formula & symmetry & case & theory & ionization energy [eV] \\
\hline
Bi4O4Se3 & Amm2 & (102) surface, from the bulk band edges & ML-r2SCAN meta-GGA & 4.66 \\
Al$_4$Si$_3$O$_{12}$(100) slab & No. 18 & from the bulk band edges & ML-HSE06 hybrid DFT & 9.59 \\
barium hexafluorostannate(100) slab & No. 225 & from the bulk band edges & ML-HSE06 hybrid DFT & 11.12 \\
Ca$_3$Cd$_3$PdO$_8$(01$\bar{1}$2) slab & No. 166 & from the bulk band edges & ML-r2SCAN meta-GGA & 4.88 \\
Ca$_3$TiN$_3$(001) slab & No. 63 & from the bulk band edges & ML-r2SCAN meta-GGA & 2.99 \\
K$_{10}$Ge$_3$W$_2$Se$_5$O$_{30}$(111) slab & No. 8 & from the bulk band edges & ML-r2SCAN meta-GGA & 5.25 \\
CaCu2O3 & Pmmn & (110) surface, from the bulk band edges & ML-r2SCAN meta-GGA & 5.32 \\
BaTl$_2$Nb$_2$O$_9$(111) slab & No. 41 & from the bulk band edges & ML-r2SCAN meta-GGA & 6.33 \\
LaPdNbO$_6$(20$\bar{2}$1) slab & No. 187 & from the bulk band edges & ML-HSE06 hybrid DFT & 7.42 \\
K$_6$Rb$_4$Os$_2$Ru$_3$F$_{30}$(010) slab & No. 2 & from the bulk band edges & ML-r²SCAN+rVV10 & 4.54 \\
Cr2(SeO4)3 & R-3 & (01-12) surface, from the bulk band edges & ML-r²SCAN+U & 8.74 \\
C$_7$H$_9$N$_3$O$_4$(0001) slab & No. 154 & from the bulk band edges & ML-r2SCAN meta-GGA & 6.03 \\